Properties predicted by machine learning for known or invented materials (not calculations)

trigonal TcCuO4(01-13) surface (space group P3), from the bulk band edges
functional: ML-DFT (r2SCAN)
ionisation energy: 6.5 eV

triclinic SnFeNa2Se4(010) surface (space group P-1), from the bulk band edges
functional: ML-DFT (r2SCAN)
ionisation energy: 4.6 eV